Learned estimates of DFT results for known or invented materials (not first-principles results).

We ran ML-r2SCAN+rVV10 with HSE06 band edges on the Cu<sub>2</sub>ZnSiTe<sub>4</sub>(001) (I-42m)/BaSnO<sub>3</sub>(100) (Pm-3m) interface and found that its VBM of Cu<sub>2</sub>ZnSiTe<sub>4</sub> relative to BaSnO<sub>3</sub> is 1.89 eV. When I-4 ZnGa2S4(100) on Pm-3m SrTiO3(100), fit 2 is calculated with ML-r2SCAN+rVV10 with HSE06 band edges, the VBM of ZnGa<sub>2</sub>S<sub>4</sub> relative to SrTiO<sub>3</sub> is -1.60 eV. We ran ML-r2SCAN+rVV10 with HSE06 band edges on the ZnSnO<sub>3</sub>(11-20) (R3c)/SnO<sub>2</sub>(100) (P4<sub>2</sub>/mnm) interface and found that its VBM of ZnSnO<sub>3</sub> relative to SnO<sub>2</sub> is 0.13 eV. When I4/mmm CaO2(001) on C2/m Ga2O3(100) is calculated with ML-r2SCAN+rVV10 with HSE06 band edges, the VBM of CaO<sub>2</sub> relative to Ga<sub>2</sub>O<sub>3</sub> is 1.27 eV. When the ZnSe(110) (F-43m)/La<sub>2</sub>O<sub>3</sub>(0001) (P-3m1) interface is calculated with ML-r2SCAN+rVV10 with HSE06 band edges, the VBM of ZnSe relative to La<sub>2</sub>O<sub>3</sub> is 1.46 eV. When the AgYTe<sub>2</sub>(100) (P-42<sub>1</sub>m)/Ca<sub>2</sub>SiO<sub>4</sub>(100) (Pnma) interface is calculated with ML-r2SCAN+rVV10 with HSE06 band edges, the VBM of AgYTe<sub>2</sub> relative to Ca<sub>2</sub>SiO<sub>4</sub> is 1.29 eV. We ran ML-r2SCAN+rVV10 with HSE06 band edges on the FeBO<sub>3</sub>(10-14) (R-3c)/HfSiO<sub>4</sub>(100) (I4<sub>1</sub>/amd) interface and found that its VBM of FeBO<sub>3</sub> relative to HfSiO<sub>4</sub> is 0.56 eV. When Immm LiC(101) on I41/amd YVO4(100) is calculated with ML-r2SCAN+rVV10 with HSE06 band edges, the VBM of LiC relative to YVO<sub>4</sub> is 1.28 eV. We ran ML-r2SCAN+rVV10 with HSE06 band edges on the BeO(10-10) (P6<sub>3</sub>mc)/ZnTiO<sub>3</sub>(0001) (R-3) interface and found that its VBM of BeO relative to ZnTiO<sub>3</sub> is -0.50 eV. When the Bi<sub>12</sub>GeO<sub>20</sub>(110) (I23)/RbO(011) (Immm) interface is calculated with ML-r2SCAN+rVV10 with HSE06 band edges, the VBM of Bi<sub>12</sub>GeO<sub>20</sub> relative to RbO is -1.51 eV. We ran ML-r2SCAN+rVV10 with HSE06 band edges on the GeTe(11-20) (R3m)/Ag<sub>3</sub>PS<sub>4</sub>(010) (Pmn2<sub>1</sub>) interface and found that its VBM of GeTe relative to Ag<sub>3</sub>PS<sub>4</sub> is 1.19 eV. We ran ML-r2SCAN+rVV10 with HSE06 band edges on the Mg<sub>2</sub>Si(110) (Fm-3m)/ZnRh<sub>2</sub>O<sub>4</sub>(110) (Fd-3m) interface and found that its VBM of Mg<sub>2</sub>Si relative to ZnRh<sub>2</sub>O<sub>4</sub> is 1.41 eV.